# Surrogate-model predictions for real and hypothetical materials

Calculations on the (101) surface of Y3Zn4Ge6 (space group P21/m) with ML-r2SCAN yield a work function φ of 4.03 eV.
Calculations on Sn8Si3AsTe4 (space group R-3m, no. 166) with ML-r²SCAN+rVV10 yield an estimated band-gap energy of 0.00 eV.
Calculations on ZrO2 (001) (P4_2/nmc) on top of BP (110) (F-43m) with ML-r²SCAN+rVV10 with HSE06 band edges yield a valence band discontinuity ΔEv (positive if higher in ZrO2) of -3.83 eV.
Calculations on a-(Ta2O5)0.593(Al2O3)0.176(La2O3)0.083(SiO2)0.148 with ML-r2SCAN (remark: a learned potential made the glass) yield an estimated band gap (tail states included) of 3.76 eV.
With ML-r²SCAN+rVV10, we obtain for neutral V_Se in ordered Mg0.5Cd0.5Se (space group P-4m2, no. 115) (μ_Se at the Se-rich limit) an energy of formation of 3.45 eV.
With an ML model of a learned potential, we obtain for amorphous Al63Si37 oxide a mass per unit volume of 2.62 g/cm^3.
Calculations on Sc5Zn2Sn (space group I4/mcm, no. 140) with ML-r2SCAN yield an estimated band-gap energy of 0.00 eV.
Calculations on Zr2V12P7 (space group P-6, no. 174) with ML-r2SCAN yield an enthalpy of formation of -0.96 eV per atom.
With ML-r²SCAN+rVV10 with HSE06 band edges, we obtain for Y vacancy in Y2Al6B8PbO25 (space group C2/m) (remark: further charges may be stable) a (+/0) donor level above the valence band of 0.64 eV.
Calculations on RbTlAu2Se2 (space group Amm2, no. 38) with ML-r²SCAN, without spin-orbit coupling, over all directions yield an electron effective mass m* of 0.49 m₀.
Calculations on Si24H18VN8O2 (space group P-1, no. 2) with ML-r²SCAN+rVV10 yield a hole mass of 14.4 m₀.
With ML-r2SCAN, we obtain for Ce3In12Ag3Te6S14 (space group P-3, no. 147) (at a temperature of 300 K) a lattice thermal conductivity without isotope scattering of 0.79 W/m·K.
With ML-PBEsol, we obtain for Ca4ScAsS4(100) surface (space group P4/nmm, no. 129) a surface energy of 0.53 J/m².
Calculations on Dy5W(BO3)6 (space group P-1, no. 2) with ML-r2SCAN yield a high-frequency dielectric constant of 3.58.
With ML-PBEsol, we obtain for Zr3As10Se9(021) surface (space group Cmcm, no. 63) a work function φ of 4.99 eV.
With ML-r2SCAN, we obtain for AgCr2Se4(001) surface (space group Cmcm, no. 63) a surface energy of 0.47 J/m².
Calculations on Y3NiRh2(110) surface (space group Cmcm, no. 63) with ML-r2SCAN yield a ΔE_C* (r2SCAN) of 1.79 eV.
Calculations on the In0.1875Al0.8125As0.3125P0.6875/In0.0625Ga0.9375P0.6875Sb0.3125 heterojunction on GaAs(001) with ML-HSE06 + SOC (remark: this method failed a lab check) yield a valence band discontinuity ΔEv (positive if higher in In0.1875Al0.8125As0.3125P0.6875) of -0.92 eV.
With ML-r²SCAN+rVV10, we obtain for amorphous Cu56Si44 oxide (remark: a learned potential made the glass) a density (d) of 3.67 g/cm^3.
With ML-r²SCAN+rVV10, we obtain for an Al (100) (Fm-3m)/GaAs (100) (F-43m) stack, lattice match 2 (remark: this method failed a lab check) a work of separation of 1.57 J/m².
Calculations on Cu2H36C29N6Cl2 (space group P2_1/c, no. 14) with ML-r²SCAN+rVV10 yield an electron effective mass m* of 9.7 m₀.
Calculations on Ta/O site exchange in Ag3TaSeO3 (space group R3c, no. 161) (charge: 0) with ML-r2SCAN yield a formation energy of a close antisite pair of 9.62 eV.
With ML-HSE06 + SOC, we obtain for the MgS/Al0.3125Ga0.6875As0.5Sb0.5 heterojunction on In0.125Al0.875As(001) (remark: this method failed a lab check) a conduction band discontinuity ΔEc (positive if higher in Al0.3125Ga0.6875As0.5Sb0.5) of -0.17 eV.
Calculations on Rb4V6Cu11Te27O5 (space group P-1, no. 2) with ML-r2SCAN yield a K0 of 17.4 GPa.